Surrogate-model predictions for possibly hypothetical materials (not calculations):

According to ML-DFT-r2SCAN, ordered CdGeAs1.5P0.5 (No. 5) (300 K) has an isotopically pure κph of 7.5 W m⁻¹ K⁻¹.

According to ML-r²SCAN+rVV10, C3H5Cl3MnN2 (C2/c) has an isotropic average of the lattice thermal conductivity tensor at room temperature without isotopic disorder (phonon Boltzmann equation, r2SCAN meta-GGA) of 1.24 W m⁻¹ K⁻¹.